Neural-network predictions:

[ML-DFT-r2SCAN] amorphous Ge₆Si₃₂Te₃₁Se₃₁ (remark: a learned potential made the glass): ε(0) = 8.8